Output of a DFT surrogate for possibly hypothetical materials (not simulated directly).

formula & symmetry & system & theory & remark & result \\
\hline
Pd(111)/CoSi(110) interface & - & - & ML-r²SCAN+rVV10 & this method failed a lab check & ideal work of separation (W$_{sep}$) 3.9 J/m2 \\
perovskite KMgH$_3$(110) grown on tetragonal ThOSe(001) & - & - & ML-r²SCAN+rVV10 with HSE06 band edges & - & valence band offset ΔE$_v$ (positive if lower in the substrate) -0.8 eV \\
NaHf$_3$N$_5$ & No. 63 & (010) facet & ML-RPBE & - & ΔE_N (RPBE) 1.3 eV \\
MgCd$_2$Te$_3$ & No. 9 & vanadium substituting for magnesium & ML-r²SCAN+rVV10 with HSE06 band edges & further charges may be stable & (+/0) CTL above the VBM 1.0 eV \\
GaF3 & Im-3 & at 300 K & ML-r2SCAN meta-GGA & - & isotopically pure lattice thermal conductivity 9 W/m-K \\
Ni$_3$La$_4$ & No. 71 & (011) facet & ML-r2SCAN meta-GGA & - & E$_{vac}$ − E$_F$ 2.5 eV \\
amorphous Ag56Se44 & - & - & ML-r²SCAN+rVV10 & a learned potential made the glass & Young's modulus 37 GPa \\
CaBi$_2$S$_4$ & No. 12 & at T = 300 K & ML-r²SCAN+rVV10 & - & isotopically pure lattice thermal conductivity 2.3 W/m-K \\
ThZr$_4$In$_3$Si$_2$W$_6$ & No. 212 & tungsten vacancy migration, path: the easiest & ML-r²SCAN on a learned potential's paths & - & activation barrier for hopping 2.7 eV \\
Cs2AgTaTe4 & Fddd & neutral Te vacancy, Te-rich & ML-r²SCAN+rVV10 & - & formation energy E$_f$ 3.0 eV \\
Ti$_3$Nb & No. 38 & - & ML-r²SCAN+rVV10 & - & formation energy from the elements 0.1 eV/atom \\
amorphous Si86Mg14 oxynitride with 50% N & - & - & ML-r²SCAN with HSE06's shift & a learned potential made the glass; this method failed a lab check & estimated E$_{Tauc}$ 5.1 eV \\
hexagonal Co(10$\bar{1}$1) on a trigonal Nd$_2$O$_2$S(0001) substrate & - & - & ML-r²SCAN+rVV10 with HSE06 band edges & this method failed a lab check; 4f levels left out & Schottky barrier to the conduction band 1.3 eV \\
Sc$_2$Zr$_2$Cu$_3$ & No. 166 & - & ML-r2SCAN meta-GGA & - & plasma frequency 2.7 eV \\
Hf$_3$Rh$_4$Ru$_2$Si$_2$ & No. 71 & - & ML-r2SCAN meta-GGA & - & rigidity modulus 99 GPa \\
LaVIr & No. 74 & (010) facet & ML-r2SCAN meta-GGA & - & specific surface energy 1.4 J/m2 \\
Ba$_2$TaN$_3$ & No. 64 & point defect V$_{\mathrm{N}}^{×}$, in the nitrogen-rich limit & ML-r2SCAN meta-GGA & - & formation energy E$_f$ 3.7 eV \\
CBr$_2$·2H$_2$O & No. 12 & - & ML-r²SCAN+U+rVV10 & - & formation energy from the elements -0.6 eV/atom \\
Ti & P63/mmc & dilute Hf solute & ML-r2SCAN meta-GGA & - & heat of solution with respect to the pure elemental solute 0.2 eV \\
GeSeTe & I212121 & - & ML-r²SCANh & without LO-TO splitting & highest phonon wavenumber at q = 0 (without LO–TO splitting) 284 cm^-1 \\
Ni(111)/C-terminated W$_2$C(110) interface & - & - & ML-r²SCAN+rVV10 & this method failed a lab check & ideal work of separation (W$_{sep}$) 3.7 J/m2 \\
crystalline Nb$_3$V gate on amorphous ZrO$_2$ & - & - & ML-r2SCAN meta-GGA & a learned potential made the glass & work of separation with slabs frozen at the interface geometry 3.5 J/m2 \\
CaHf$_3$O$_8$ & No. 15 & - & ML-r2SCAN meta-GGA & - & formation energy from the elements -3.4 eV/atom \\
Tl$_7$ScO$_{12}$ & No. 15 & Sc_Tl–Tl_Sc double antisite, charge: 0 & ML-r2SCAN meta-GGA & - & defect formation energy E$_{form}$ of a closely spaced antisite pair 0.0 eV \\
P2S3 & C2 & - & ML-r²SCAN+rVV10 & - & bulk modulus 16 GPa \\
glassy GeSiTe (atomic ratio Ge:Si:Te = 29:17:54) & - & - & ML-r²SCAN+D3 & a learned potential made the glass & energy of formation 0.1 eV/atom \\
glassy In–Sn–Si–O (19.8 at.% In, 11.7 at.% Sn, 5.1 at.% Si and 63.4 at.% O) & - & - & ML-r2SCAN meta-GGA & a learned potential made the glass & dielectric constant κ (static) 14 \\
tetragonal HfO$_2$(100) grown on cubic KMgF$_3$(100) & - & - & ML-r²SCAN+rVV10 with HSE06 band edges & - & valence band offset ΔE$_v$ (positive if lower in the substrate) 2.7 eV \\
ordered AgGaS$_{0.5}$Se$_{1.5}$ & No. 5 & point defect Se$_{\mathrm{S}}$, under the most favorable growth conditions for the defect & ML-r²SCAN+rVV10 with HSE06 band edges & further charges may be stable & defect formation enthalpy with the Fermi energy at midgap 0.0 eV \\
Na$_{12}$Cd$_5$GaBO$_{20}$ & No. 82 & - & ML-r2SCAN meta-GGA & - & bulk modulus 62 GPa \\
amorphous Ag72Al14In8Zn6 oxide & - & - & ML-r2SCAN meta-GGA & a learned potential made the glass & dielectric constant κ (static) 15 \\
Cs$_8$Li$_{14}$BiSb$_8$ & No. 4 & temperature: 300 & ML-r²SCAN+rVV10 & - & directionally averaged lattice thermal conductivity κ$_l$ at 300 K for a monoisotopic composition (Peierls–Boltzmann equation, r2SCAN) 0.5 W/m-K \\